According to ML-HSE06, MgCa2As2 (Cmc2_1, no. 36) has an ε∞ of 7.6.
According to ML-HSE06, HgAl2Fe2O6 (P-31m) has an ε∞ of 4.1.
At the ML-HSE06, on the structure from r2SCAN+rVV10 level, IrGeO (P2_1/c, no. 14) shows a high-frequency dielectric constant (HSE06) of 12.
At the ML-HSE06 level, α-TaO5P shows an ε∞ of 3.5.